Values estimated by a neural network for possibly hypothetical materials:

lead(II) oxide (Fm-3m, no. 225), substitutional P impurity at the O site by ML-DFT-HSE06 (remark: further charges may be stable) => trap level E<sub>t</sub> − E<sub>v</sub> (0/-1) 0.68 eV
AlSb (P63mc), Ni on Al's site by ML-r2SCAN+rVV10 with HSE06 band edges (remark: further charges may be stable) => trap level E<sub>t</sub> − E<sub>v</sub> (0/-1) 0.32 eV